| Crystal | Symmetry | Case | Theory | Close anti-site pair energy [eV] |
|---|---|---|---|---|
| NiW2O6 | Fm-3m | Ni and W on each other's sites, charge: 0 | ML-r²SCAN+U | 2.5 |
| RaZnSn2P4 | I-4 | Ra/Zn site exchange, charge: 0 | ML-DFT-r2SCAN | 3.0 |
| barium bismuthate | C2/m | Ba/Bi site exchange, charge: 0 | ML-DFT-r2SCAN | 1.8 |
| Rb2BaAu4 | P1 | Au/Ba site exchange, charge: 0 | ML-DFT-r2SCAN | 2.5 |
| TiCrPd14 | P4/mmm | Cr/Pd site exchange, charge: 0 | ML-DFT-r2SCAN | 0.1 |
| BaOs2As2 | I4/mmm | As/Os site exchange, charge: 0 | ML-DFT-r2SCAN | 4.1 |
| Pd5AgZn4 | P4/mmm | Zn/Pd site exchange, charge: 0 | ML-DFT-r2SCAN | 0.8 |
| Pb3HTe4 | Pm-3m | Pb and H on each other's sites, charge: 0 | ML-r²SCAN+rVV10 | 0.7 |
| lanthanum oxysulfide | I4/mmm | La/S site exchange, charge: 0 | ML-DFT-r2SCAN | 10.8 |
| Hf3TaCo9P14Au | P-3m1 | Ta/Au site exchange, charge: 0 | ML-DFT-r2SCAN | 2.2 |
| AlPS4 | I-4 | P and S on each other's sites, charge: 0 | ML-DFT-r2SCAN | 4.4 |
| magnesium tantalate | Pnma | Mg/Ta site exchange, charge: 0 | ML-DFT-r2SCAN | 1.5 |